Note: every value here is a machine-learned estimate of the named method's result; none was calculated or measured. Some random noise has been added.

This section concerns a film of Ir(111) on VN(001) (rock salt type) with O at 1/2 monolayer coverage at the interface (remark: this method has passed no lab check, and failed one on pairs that react), whose relaxed adhesion energy (work per area to split the interface, minimized over which surface keeps the impurity) in estimated r²SCAN+rVV10 is about 1.0 J/m².
Based on estimated r2SCAN, the relaxed interfacial work of separation for the Al(001)-on-VN(001) (rock salt type) interface carrying 1.3e15 F atoms per square centimetre (remark: not checked against measurements) is estimated at 0.33 J/m².
For Pd(111)/ZrO2(210) (polar orthorhombic hafnia structure) with 3.4e14 H atoms per square centimetre between film and substrate (remark: not checked against measurements), the relaxed separation work at the estimated r2SCAN level of theory is 0.8 J/m².
Q: What is the estimated r2SCAN relaxed separation work for Al(111) on MoO2(010) (tugarinovite type) with S impurities at 1.2e15 cm⁻² where the two meet (remark: not checked against measurements)? A: 0.4 J/m².
Based on estimated r2SCAN, the relaxed work of separation (cost per unit area of detaching the film, with the impurity on the more favourable face) for VC(110) (rock salt type) covered first with 11.0 Cr atoms per square nanometre and then with Ba(110) (remark: not checked against measurements) is estimated at about 1.5 J/m².
In estimated r2SCAN, the impurity-modified work of separation associated with Hf-terminated SrHfO3(101) (orthorhombic perovskite type) coated with In(101), with S at 3/4 monolayer coverage at the boundary (remark: not checked against measurements) is about 0.5 J/m².
Estimated r2SCAN predicts the relaxed interfacial work of separation for Mg(0001) on B-terminated VB2(0001) (aluminium diboride type) with B at 0.50 monolayer coverage trapped beneath the film (remark: not checked against measurements) to be 1.82 J/m².
For an overlayer of Pb(001) on Pd2Si(10-11) (Fe2P type) with 1.2e15 N atoms per square centimetre at the buried interface (remark: not checked against measurements), estimated r2SCAN gives the work of separation as about 0.0 J/m².
Using estimated r2SCAN, we find that the work of separation (relaxed, with the impurity staying on whichever surface gives the lower energy) for the Mo(110)/Ga2O3(100) (β-gallia structure) junction incorporating N at 0.50 monolayer coverage (remark: not checked against measurements) is 0.5 J/m².
The estimated r²SCAN+rVV10 data give the work of separation (relaxed separated slabs minus the joined interface, per unit area, with the impurity on its preferred side) for the Al(001)-on-MoSi2(001) (molybdenum disilicide type) interface carrying 0.17 ML of F (remark: this method has passed no lab check, and failed one on pairs that react) as 2.0 J/m².
Our estimated r2SCAN estimate of the relaxed separation work (lower of the values for leaving the impurity on the film or on the substrate) for BaO-terminated BaSnO3(001) (cubic perovskite type) covered first with O at 0.59 monolayer coverage and then with Ru(0001) (remark: not checked against measurements) is 0.17 J/m².
System: Pd(001) on MoO2(100) (tugarinovite type) with Al impurities at 8.5e14 cm⁻² trapped beneath the film (remark: this method has passed no lab check, and failed one on pairs that react); functional: estimated r²SCAN+rVV10; relaxed separation energy per unit area: 2.2 J/m².
In estimated r2SCAN, the relaxed work of adhesion associated with TiAl(101) on LiCl(110) (rock salt type) with a sheet density of 1.2e15 Mn atoms per cm² trapped beneath the film (remark: not checked against measurements) is 0.83 J/m².
Density functional theory with estimated r2SCAN puts the work of separation (relaxed, with the impurity staying on whichever surface gives the lower energy) for a layer of RuAl(110) on a substrate of Sr-terminated SrHfO3(101) (orthorhombic perovskite type) with 6.8e14 atoms/cm² of F sandwiched between them (remark: not checked against measurements) at 1.1 J/m².
